Within ML-DFT-r2SCAN, NbGaBPd3 (space group P4/mcc) is found to have a Debye sound velocity v_D of 2.8 km s⁻¹.

Within ML-DFT-r2SCAN, orthorhombic ThZr₃Cu₆ (space group No. 20) is found to have a Debye sound velocity v_D of 2.5 km s⁻¹.

Ba2CuO2Br2 (space group I4/mmm) was studied in ML-r2SCAN+rVV10, where its Debye sound velocity v_D equals 2.5 km s⁻¹.

Within ML-r2SCAN+U, Ba6Mn2RuO12 (space group C2/m) is found to have a Debye sound velocity v_D of 3.1 km s⁻¹.

hexagonal Cu₁₈Si₃Mo₃S₂₅ (space group No. 186) was studied in ML-DFT-r2SCAN, where its Debye sound velocity v_D equals 3.0 km s⁻¹.

La4Ru5In (space group P4/mmm) was studied in ML-DFT-r2SCAN, where its Debye sound velocity v_D equals 2.1 km s⁻¹.

Within ML-DFT-r2SCAN, monoclinic PbSe₂O₅ (space group No. 14) is found to have a Debye sound velocity v_D of 2.0 km s⁻¹.

Within ML-DFT-r2SCAN, hexagonal Sb₂As₂N (space group No. 193) is found to have a Debye sound velocity v_D of 1.9 km s⁻¹.

Within ML-DFT-r2SCAN, tetragonal ScMgCdSn (space group No. 136) is found to have a Debye sound velocity v_D of 3.0 km s⁻¹.

Within ML-DFT-r2SCAN, rhombohedral TiTa₃(PO₄)₆ (space group No. 146) is found to have a Debye sound velocity v_D of 3.6 km s⁻¹.

Er4Cd5Ga6Se12O8 (space group P3) was studied in ML-DFT-r2SCAN, where its Debye sound velocity v_D equals 2.3 km s⁻¹.

Within ML-DFT-r2SCAN, rhombohedral CdZn₃(CO₃)₄ (space group No. 155) is found to have a Debye sound velocity v_D of 3.4 km s⁻¹.

monoclinic RaAlNbO₅ (space group No. 15) was studied in ML-DFT-r2SCAN, where its Debye sound velocity v_D equals 3.4 km s⁻¹.

orthorhombic Ba₂(SiO₃)F₂ (space group No. 60) was studied in ML-DFT-r2SCAN, where its Debye sound velocity v_D equals 2.7 km s⁻¹.

Within ML-r2SCAN+rVV10, tetragonal Ca₄LaNi₂Sb₂P (space group No. 119) is found to have a Debye sound velocity v_D of 3.0 km s⁻¹.

Within ML-DFT-r2SCAN, Zr3NbRu4 (space group P3) is found to have a Debye sound velocity v_D of 3.3 km s⁻¹.

Within ML-DFT-r2SCAN, Hf3GeC (space group Pm-3m) is found to have a Debye sound velocity v_D of 2.5 km s⁻¹.

triclinic CuGa₇Si₈O₂₈ (space group No. 1) was studied in ML-DFT-r2SCAN, where its Debye sound velocity v_D equals 4.5 km s⁻¹.

GdZrTa3O11 (space group C2) was studied in ML-DFT-r2SCAN, where its Debye sound velocity v_D equals 3.4 km s⁻¹.

tetragonal CaCu₂In₂ (space group No. 139) was studied in ML-DFT-r2SCAN, where its Debye sound velocity v_D equals 2.0 km s⁻¹.

Within ML-DFT-r2SCAN, ScZn2Ga7 (space group I4/mmm) is found to have a Debye sound velocity v_D of 2.2 km s⁻¹.

Within ML-DFT-r2SCAN, monoclinic La₂ZnIn₃ (space group No. 8) is found to have a Debye sound velocity v_D of 2.5 km s⁻¹.

monoclinic K₅SnP₃ (space group No. 14) was studied in ML-DFT-r2SCAN, where its Debye sound velocity v_D equals 2.4 km s⁻¹.

orthorhombic CaSc₃Ga₉Co₆Si₈ (space group No. 62) was studied in ML-DFT-r2SCAN, where its Debye sound velocity v_D equals 4.3 km s⁻¹.